# Properties predicted by machine learning for real and hypothetical materials

ML-r2SCAN meta-GGA run on rhombohedral TaTi2Be2C2NO2 in R3m, No. 160 finished: atomization energy per atom = 6.74 eV per atom
ML-r2SCAN meta-GGA run on orthorhombic Hf2Ti8SnP2N6 in Cmcm, No. 63 finished: atomization energy per atom = 6.31 eV per atom
ML-r2SCAN meta-GGA run on orthorhombic Ca5Mg5Po2Se6S2 in Ima2, No. 46 finished: atomization energy per atom = 3.96 eV per atom
ML-r2SCAN meta-GGA run on orthorhombic Ti2ZrN2 (titanium zirconium nitride) in Immm, No. 71 finished: atomization energy per atom = 6.58 eV per atom
ML-r2SCAN meta-GGA run on monoclinic Be4ZrN4 (beryllium zirconium nitride) in P2/c, No. 13 finished: atomization energy per atom = 5.69 eV per atom
ML-r2SCAN+rVV10 run on SnTeO in P21/m finished: atomization energy per atom = 3.83 eV per atom
ML-r2SCAN meta-GGA run on CdGa2SeS3 in R3 finished: atomization energy per atom = 3.38 eV per atom
ML-r2SCAN meta-GGA run on orthorhombic intermetallic La6Cu2Au in Immm, No. 71 finished: atomization energy per atom = 4.10 eV per atom
ML-r2SCAN+rVV10 run on Hg2OF2 in P42/mcm finished: atomization energy per atom = 2.39 eV per atom
ML-r2SCAN meta-GGA run on trigonal Cs2LiAgF6 (cesium lithium silver fluoride) in P31m, No. 157 finished: atomization energy per atom = 3.48 eV per atom
ML-r2SCAN meta-GGA run on Ba18La2P5Pd5F9 in P-62m finished: atomization energy per atom = 4.37 eV per atom
ML-r2SCAN meta-GGA run on orthorhombic Au3AlGe2 (gold aluminum germanide) in Pbca, No. 61 finished: atomization energy per atom = 3.64 eV per atom